Properties predicted by machine learning for real and hypothetical materials (not simulated directly)

KMnScS3 in Cmcm, neutral K vacancy, K-rich by ML-r2SCAN → formation energy 3.5 eV
PbSn0.5Ti0.5O3/Ba0.5Pb0.5TiO3 on PbZr0.5Ti0.5O3(001) by an ML model of a dielectric-dependent hybrid + SOC (remark: this method failed a lab check) → valence band lineup (first layer measured from the second layer) 0.0 eV